Machine-learning estimates, not calculations

Q: What does estimated r2SCAN+rVV10 give for the Cd(0001)/Cu₃Al(100) interface?
A: The work of separation is 1.7 J/m².

Q: What does estimated r2SCAN+rVV10 give for the ZrB₁₂(111)/SrSb₂O₆(11-20) interface (remark: this method failed a lab check: work of separation)?
A: The work of separation is 3.2 J/m².

Q: What does estimated r2SCAN+rVV10 give for CuPd(110)/NbB(010) (remark: this method has passed no lab check, and failed one on pairs that react)?
A: The work of separation is 4.2 J/m².

Task: estimate the estimated r2SCAN+rVV10 result for F-43m SiC(110) on I4/mmm Ba3In2O6(001).
Answer: work of separation 1.6 J/m²

Task: estimate the estimated r2SCAN+rVV10 result for the hexagonal NbN(10-11)/CaMg₂As₂(0001) interface (remark: this method failed a lab check: work of separation).
Answer: work of separation 2 J/m²

Q: What does estimated r2SCAN+rVV10 give for the Cr₃C₂(001)/monoclinic MoO₂(010) interface?
A: The work of separation is 2.9 J/m².

Task: estimate the estimated r2SCAN+rVV10 result for the LaCu₂(10-11)/AlTi₄N₃(0001) interface.
Answer: work of separation 3.1 J/m²

Task: estimate the estimated r2SCAN+rVV10 result for I4/mmm Li2CN2(101) on Pnma MoO3(100).
Answer: work of separation 0.5 J/m²

Q: What does estimated r2SCAN+rVV10 give for the Ti₆Ge₅(010)/Pd₃B(001) interface?
A: The work of separation is 3.3 J/m².

Task: estimate the estimated r2SCAN+rVV10 result for the IrO₂(101)/InGaN₂(010) [wurtzite (10-10)] interface (remark: this method failed a lab check: work of separation).
Answer: work of separation 1.7 J/m²

Task: estimate the estimated r2SCAN+rVV10 result for the NbAs₂(20-1)/PdTe₂(0001) interface.
Answer: work of separation 1 J/m²

Q: What does estimated r2SCAN+rVV10 give for the Ni₃C(01-12)/monoclinic HfO₂(10-1) interface (remark: this method failed a lab check: work of separation)?
A: The work of separation is 1.7 J/m².